Calculated results with some random noise added

m-hafnium(IV) oxide, Nb-for-Hf substitution paired with a vacancy on the Hf sublattice | approximate HSE06 (remark: Nb_Hf–v_Hf(-4) may not be converged; Nb_Hf–v_Hf can rearrange into a lower defect; v_Hf(-4) may not be converged) | binding energy of the complex for E$_F$ at the CBM (energy released on pairing) -0.9 eV
wurtzite ZnO (P63mc), Cu on Zn's site next to N on O's site | approximate HSE06 | binding energy of the complex for Cu$_{\mathrm{Zn}}$[0] + N$_{\mathrm{O}}$[2+] ⇌ (Cu$_{\mathrm{Zn}}$–N$_{\mathrm{O}}$)[2+] (energy released on pairing) 1.47 eV